Machine-learning estimates, not calculations

At the ML-r2SCAN+rVV10 level, R-3m HgIn(10-14)/Cmcm ZrSi<sub>2</sub>(001) shows a work of interfacial separation of 1.41 J/m2. At the ML-r2SCAN+rVV10 level, I4/mmm MoSi2(101) on Cmcm FeAl6(100) shows a work of interfacial separation of 2.71 J/m2. At the ML-r2SCAN+rVV10 level, Pm-3n Cr<sub>3</sub>Si(110)/R-3m Bi(01-12) shows a work of interfacial separation of 3.11 J/m2. At the ML-r2SCAN+rVV10 level, the WSi<sub>2</sub>(001)–RuAl(110) interface (remark: this method has passed no lab check, and failed one on pairs that react) shows a work of separation (WoS) of 4.24 J/m2. According to ML-r2SCAN+rVV10, F-43m GaAs(110)/P6<sub>3</sub>/mmc AgCoO<sub>2</sub>(10-10) has a work of interfacial separation of 0.97 J/m2. According to ML-r2SCAN+rVV10, P-3m1 PtSe<sub>2</sub>(0001)/Fm-3m ZrO<sub>2</sub>(111) (remark: this method failed a lab check: work of separation) has a work of interfacial separation of 0.56 J/m2. At the ML-r2SCAN+rVV10 level, Pm-3m PdCu<sub>3</sub>(100)/R-3 NiTiO<sub>3</sub>(0001) (remark: this method failed a lab check: work of separation) shows a work of interfacial separation of 1.59 J/m2. According to ML-r2SCAN+rVV10, P6<sub>3</sub>mc GaN(0001)B/P6<sub>3</sub>/mmc LiO(0001) has a work of interfacial separation of 2.22 J/m2. At the ML-r2SCAN+rVV10 level, the TiB(101)–Sn(100) interface (remark: this method has passed no lab check, and failed one on pairs that react) shows a work of separation (WoS) of 2.3 J/m2. According to ML-r2SCAN+rVV10, Pnma IrGe(011)/R-3m RbTbSe<sub>2</sub>(0001) (remark: this method failed a lab check: work of separation) has a work of interfacial separation of 0.44 J/m2. At the ML-r2SCAN+rVV10 level, Im-3m W(111) on P-6m2 NbN(10-10) shows a work of interfacial separation of 3.22 J/m2. According to ML-r2SCAN+rVV10, Pm-3m MgAg(100) on Pnma MoGe2(001) has a work of interfacial separation of 2.24 J/m2.